Approximate values: calculated results with some random noise added.

The predicted hole barrier from PtSTe into PtSeS for monolayer PtSeS stacked on monolayer PtSTe (remark: this method failed a lab check: barrier for holes), using approximate r2SCAN+rVV10 with HSE06 band edges, is 1.60 eV.
We consider Zn migration by the interstitial mechanism in WSe2 (P63/mmc, bulk 2H, charge +2), for which the approximate r2SCAN migration barrier within the (0 0 1) plane is 0.9 eV.
System: B on Si's site next to C on N's site in β-Si3N4 (P63/m); functional: approximate r2SCAN; lowest energy found at a separation of 3.38 Å relative to the nearest-neighbor pair (charge state -2): -0.03 eV.
This section concerns an AlxGa1−xSb (x = 0.4375)/GaSb heterostructure, (001) orientation, at the in-plane lattice constant of GaSb, whose electron barrier from Al0.4375Ga0.5625Sb into GaSb in approximate HSE06 + spin-orbit coupling is -0.41 eV.
For the S_{O}–Ga_{i} center in beta-gallium oxide (C2/m, no. 12), the approximate HSE06 E_bind (neutral pair from neutral constituents, isolated defects minus complex) is about 0.27 eV.
The entry for interstitial F at the Al0.25Ga0.75As/GaAs(001) interface (0.78·10¹⁴ at./cm²) records the approximate r2SCAN interfacial segregation energy relative to bulk GaAs as -0.6 eV.
The predicted work of interfacial separation for a SiC (110) [F-43m]/cubic Y2O3 (110) junction, using approximate r2SCAN+rVV10, is 2.1 J m⁻².
With exchange and correlation described by approximate HSE06, the barrier to long-range migration in three dimensions for molybdenum hopping between interstitial positions in zincblende cadmium telluride (charge state +1, unpaired electrons: 5) is about 0.76 eV.
Method: approximate r2SCAN; property: lowest energy found at a separation of 3.74 Å relative to the nearest-neighbor pair (charge state +1); structure: In on Ga's site next to S on N's site in wurtzite GaN (P63mc); value: -0.33 eV.
If approximate HSE06 is used for the C_{O}–Sr_{Hf} center in m-hafnium oxide (remark: C_O–Sr_Hf(+4) may not be converged; the host may rearrange around C_O(+6); C_O(+6) may not be converged), the resulting E_bind (C_{O} (q = +6) + Sr_{Hf} (q = -2) -> (C_{O}-Sr_{Hf}) (q = +4), isolated defects minus complex) is 3.28 eV.
System: strontium in aluminum at 500 K; functional: approximate r2SCAN; solute segregation energy at the strongest trapping site: about -2.68 eV.
System: the Mg_{Si}–N_{O} center in alpha-quartz silica (P3221, no. 154) (remark: Mg_Si–N_O can rearrange into a lower defect); functional: approximate HSE06; E_CBM - E(1−/2−): 2.95 eV.
Modelling a Σ27(115) rhodium grain boundary with phosphorus occupying interstice 1 with approximate r2SCAN (VASP, on a learned potential's structure, cutoff ev: 450, mesh ang: 32, semicore: True), one finds that the GB segregation energy E_seg per defect is -1.80 eV.
For the Sn_{Si}–O_{i} center in low quartz (silica) (remark: the host may rearrange around Sn_Si–O_i(-1)), we find the approximate PBE0 E(0/1−) - E_VBM to be about 3.86 eV.
If approximate r2SCAN+rVV10 with HSE06 band edges is used for orthorhombic CoAsS (010) on top of tetragonal Ga2AsP (001) [zincblende (100)], the resulting hole barrier from CoAsS into Ga2AsP is about -0.9 eV.
Approximate r2SCAN ΔG_seg at grain boundaries for Cu in Mo at 400 K: about -1.02 eV.
